Surrogate-model predictions

monoclinic HfO2 [P21/c], As occupying one O site adjacent to substitutional In on the Hf site
functional: surrogate HSE06
remark: shallow levels aren't counted
+4/+2 charge-state transition energy above the VBM: 1.95 eV